Estimated by a model fitted to DFT

surrogate HSE06 run on C (Fd-3m), Mo on C's site next to interstitial Cl (remark: shallow levels aren't counted) finished: acceptor level (0/-) above E_v = 4.28 eV
ML-HSE06 run on corundum (Al2O3), Na_Al-Na_Al pair (remark: shallow levels aren't counted) finished: transition level (3-/4-) above E_v = 2.88 eV
surrogate HSE06 run on bromellite (BeO), In_Be-Na_i pair (remark: shallow levels aren't counted) finished: acceptor level (0/-) above E_v = 8.37 eV
ML-estimated HSE06 run on aluminum nitride AlN, Ti_Al-H_i pair (remark: shallow levels aren't counted) finished: acceptor level (0/-) above E_v = 4.36 eV